Properties predicted by machine learning (not first-principles results)

Li incorporated on the Mg sublattice in Al2C2Mg (P-3m1, No. 164) (in the growth that favours it most) was studied in ML-r2SCAN with HSE06 band edges (remark: further charges may be stable), where its formation energy with the Fermi level at midgap equals 0.29 eV.

the Ag host with Sn solute at T = 400 K was studied in ML-r2SCAN meta-GGA, where its ΔG_seg at grain boundaries equals -0.17 eV.

Al3Mg (P1, No. 1) was studied in ML-r2SCAN, quasi-harmonic to first order, where its mean linear thermal expansion coefficient at 300 K from r2SCAN equals 18.9 ×10⁻⁶ K⁻¹.

Within ML-r2SCAN with HSE06 band edges, an Y vacancy defect in Rb2S6SnY2 (C2/m, No. 12) (in the growth that favours it most) (remark: further charges may be stable) is found to have a formation energy with the Fermi level at midgap of 2.43 eV.